Estimates for ideal, clean interfaces

[ML-predicted r²SCAN+rVV10] rhombohedral ScAlCO(01-12) with a D8m pentatungsten trisilicide (110) overlayer (remark: this method failed a lab check: work of separation): separation work = 1.9 J m⁻²
[ML-predicted r²SCAN+rVV10] cubic thorium mononitride (111) with a C49 zirconium disilicide (001) overlayer: separation work = 2.69 J m⁻²
[ML-predicted r²SCAN+rVV10] tetragonal Nb4O5(100) with a cubic PtAl(110) overlayer: separation work = 4.12 J m⁻²
[ML-predicted r²SCAN+rVV10] P-6m2 ZrTe(10-11) on P-31m BaSb2O6(10-12) (remark: this method failed a lab check: work of separation): separation work = 2.56 J m⁻²
[ML-predicted r²SCAN+rVV10] hexagonal yttrium fluorosulfide (0001) with a hexagonal tantalum disilicide (0001) overlayer (remark: this method failed a lab check: work of separation): separation work = 1.08 J m⁻²
[ML-predicted r²SCAN+rVV10] P63/mmc Zr3Al3C5(0001) on P-3m1 La2O3(0001) (remark: this method failed a lab check: work of separation): separation work = 1.58 J m⁻²
[ML-predicted r²SCAN+rVV10] orthorhombic strontium pyroniobate (010) with a tetragonal InGaAs2(001) [zincblende (100)] overlayer: separation work = 0.62 J m⁻²
[ML-predicted r²SCAN+rVV10] orthorhombic Ag2GeS3(100) with a tetragonal Ti5Si4(001) overlayer (remark: this method failed a lab check: work of separation): separation work = 2.25 J m⁻²
[ML-predicted r²SCAN+rVV10] cubic PtSn2(111) with a cubic scandium trialuminide (111) overlayer: separation work = 1.5 J m⁻²
[ML-predicted r²SCAN+rVV10] tetragonal BaZrN2(001) with a cubic strontium telluride (100) overlayer: separation work = 0.43 J m⁻²
[ML-predicted r²SCAN+rVV10] orthorhombic ZrGeTe4(010) with a cubic ZrRh3(110) overlayer (remark: this method failed a lab check: work of separation): separation work = 2.26 J m⁻²
[ML-predicted r²SCAN+rVV10] tetragonal titanium aluminide (110) with a tetragonal Zr3Te(100) overlayer: separation work = 2.74 J m⁻²
[ML-predicted r²SCAN+rVV10] trigonal nickel ditelluride (0001) with a hexagonal Pt2B(0001) overlayer: separation work = 1.84 J m⁻²
[ML-predicted r²SCAN+rVV10] trigonal SrZn2P2(0001) with an orthorhombic calcium sulfate (001) overlayer: separation work = 0.37 J m⁻²
[ML-predicted r²SCAN+rVV10] Fm-3m DyH2(111) on Immm Rb2PtS2(011) (remark: this method failed a lab check: work of separation): separation work = 0.51 J m⁻²
[ML-predicted r²SCAN+rVV10] cubic LuMg(110) with a cubic TiW(110) [bcc (110)] overlayer: separation work = 3.15 J m⁻²
[ML-predicted r²SCAN+rVV10] Im-3m Fe(100) on Pm-3m YMg(111): separation work = 2.88 J m⁻²
[ML-predicted r²SCAN+rVV10] cubic niobium-germanium(111) with a fcc copper(110) overlayer: separation work = 3.88 J m⁻²
[ML-predicted r²SCAN+rVV10] orthorhombic ruthenium diarsenide (101) with a tetragonal zirconium trialuminide (001) overlayer (remark: this method failed a lab check: work of separation): separation work = 2.8 J m⁻²
[ML-predicted r²SCAN+rVV10] hexagonal Hf3Al3C5(0001) with an orthorhombic copper monotelluride (001) overlayer: separation work = 1.48 J m⁻²
[ML-predicted r²SCAN+rVV10] silica(101) [I-42d] with a layered lithium niobite (0001) overlayer: separation work = 1.52 J m⁻²
[ML-predicted r²SCAN+rVV10] cubic zinc diselenide (110) with a hexagonal carbon(0001) overlayer (remark: this method failed a lab check: work of separation): separation work = 0.25 J m⁻²
[ML-predicted r²SCAN+rVV10] R-3m PtCoO2(01-12) on I4/mmm In(101): separation work = 1.68 J m⁻²
[ML-predicted r²SCAN+rVV10] pyrochlore bismuth ruthenate (110) with a CsCl-type HoRh(110) overlayer: separation work = 3.66 J m⁻²
[ML-predicted r²SCAN+rVV10] wurtzite-stannite Cu2MgSiS4(010) with an orthorhombic Y4C5(100) overlayer (remark: this method failed a lab check: work of separation): separation work = 0.99 J m⁻²
[ML-predicted r²SCAN+rVV10] I-42m V3S(100) on Fd-3m Si(110) (remark: this method failed a lab check: work of separation): separation work = 3.14 J m⁻²
[ML-predicted r²SCAN+rVV10] P21/m TaS3(10-2) on P21/m TiS3(001) (remark: this method failed a lab check: work of separation): separation work = 0.23 J m⁻²
[ML-predicted r²SCAN+rVV10] monoclinic scandium niobate (110) with a face-centered cubic gold(111) overlayer (remark: this method failed a lab check: work of separation): separation work = 0.62 J m⁻²
[ML-predicted r²SCAN+rVV10] tetragonal Sm2O2Te(103) with a tetragonal copper indium diselenide (110) overlayer: separation work = 0.64 J m⁻²
[ML-predicted r²SCAN+rVV10] cubic BaMoO3(111) with a trigonal nickel ditelluride (0001) overlayer: separation work = 1.84 J m⁻²
[ML-predicted r²SCAN+rVV10] tetragonal magnesium fluoride (100) with an orthorhombic thallium fluoride (001) overlayer: separation work = 0.24 J m⁻²
[ML-predicted r²SCAN+rVV10] rhombohedral SrZrN2(10-14) with a body-centered cubic sodium(110) overlayer (remark: this method failed a lab check: work of separation): separation work = 0.49 J m⁻²